A fitted model's guesses for real and hypothetical materials (not calculations).

formula, space group, case, method, result
CaMgTi3SnO10, Cm, at 300 K, ML-r²SCAN, isotopically pure lattice thermal conductivity 3.5 W/(m K)
SrTa2TiCu2P3, P4/mmm, -, ML-r²SCAN, shear modulus 61 GPa